Estimated by a model fitted to DFT

- NiGe (001)/TaAs (103) interface: ML-predicted r2SCAN+rVV10 interface separation energy 2.2 J m⁻²
- Fddd TiSi2(001) on P42/ncm AuBr(001): ML-predicted r2SCAN+rVV10 (remark: this method failed a lab check: work of separation) interface separation energy 0.7 J m⁻²
- Sr (001) deposited on W₂B (101): ML-predicted r2SCAN+rVV10 (remark: this method has passed no lab check, and failed one on pairs that react) work of interfacial separation per unit area 2.2 J m⁻²
- Ni₃Si (111)/Zr₅Ge₃ (0001) interface: ML-predicted r2SCAN+rVV10 interface separation energy 3.7 J m⁻²
- I-4 ZnGa2Te4(001) on P-3m1 Ba3MgNb2O9(10-12): ML-predicted r2SCAN+rVV10 interface separation energy 1 J m⁻²
- P63/mmc Pr(0001) on P-6m2 LiPd(0001): ML-predicted r2SCAN+rVV10 interface separation energy 3 J m⁻²
- PrMg (100)/PdHg (101) interface: ML-predicted r2SCAN+rVV10 interface separation energy 2.4 J m⁻²
- I4/mmm WSi2(001) on Fm-3m NaF(100): ML-predicted r2SCAN+rVV10 (remark: this method failed a lab check: work of separation) interface separation energy 0.3 J m⁻²
- Fe (110) deposited on Si₂N₂O (110): ML-predicted r2SCAN+rVV10 (remark: this method failed its lab check) work of interfacial separation per unit area 2.5 J m⁻²
- LiZnN (110)/ScF₃ (110) interface: ML-predicted r2SCAN+rVV10 interface separation energy 1.3 J m⁻²
- Mn₂Au (001)/YSe (100) interface: ML-predicted r2SCAN+rVV10 interface separation energy 1.6 J m⁻²
- Mo (110)/Pt₂B (0001) interface: ML-predicted r2SCAN+rVV10 interface separation energy 5 J m⁻²